Formula & Symmetry & Method & Remark & ω$_{max}$(Γ) [cm⁻¹] \\
\hline
CoMn$_{3}$Sc$_{2}$ & No. 29 & ML-r2SCAN & without LO-TO splitting & 308 \\